Estimates for ideal, clean interfaces

1. La(001) bonded to MoO2(−101): ML-estimated r2SCAN+rVV10 (remark: this method has passed no lab check, and failed one on pairs that react) work of separation 2.93 J/m²
2. YbIn(100) [Pm-3m]/ZrCoBi(100) [F-43m]: ML-estimated r2SCAN+rVV10 (remark: this method failed a lab check: work of separation) work of separation 2.06 J/m²
3. SrRuO3(010) [Pnma]/LaSF(001) [P4/nmm]: ML-estimated r2SCAN+rVV10 (remark: this method failed a lab check: work of separation) work of separation 2.12 J/m²
4. Cs2ZrCl6(110) [Fm-3m]/Sr3SiO(010) [Pnma]: ML-estimated r2SCAN+rVV10 work of separation 0.44 J/m²